{"formula": "barium zinc fluoride", "sg": "P2_1/c", "xc": "ML-r2SCAN+SOC", "valence spin splitting coefficient α [eV Å]": 0.0000}
{"formula": "C16H22N2O20P4Ca3", "sg": "P-1", "xc": "ML-r2SCAN+SOC", "valence spin splitting coefficient α [eV Å]": 0.0000}
{"formula": "Cs2Li2SiO4", "sg": "P-1", "xc": "ML-r2SCAN+SOC", "valence spin splitting coefficient α [eV Å]": 0.0000}
{"formula": "NaAg2Bi3Se6", "sg": "C2/m", "xc": "ML-r2SCAN+SOC", "valence spin splitting coefficient α [eV Å]": 0.0000}
{"formula": "KAgSrS2", "sg": "P2/c", "xc": "ML-r2SCAN+SOC", "valence spin splitting coefficient α [eV Å]": 0.0000}
{"formula": "Na2Be2Si3O9", "sg": "Pnma", "xc": "ML-r2SCAN+SOC", "valence spin splitting coefficient α [eV Å]": 0.0000}
{"formula": "NaGaSe2", "sg": "Pna2_1", "xc": "ML-r2SCAN+SOC", "valence spin splitting coefficient α [eV Å]": 0.1392}
{"formula": "Cs2KCeSb2Te6", "sg": "P2_1", "xc": "ML-r2SCAN+SOC", "valence spin splitting coefficient α [eV Å]": 0.2701}